Surrogate-model predictions

Compound & Method & Work of separation [J/m²] \\
\hline
Pd (111)/Nb (100) stack & ML-r2SCAN+rVV10 & 4.8 \\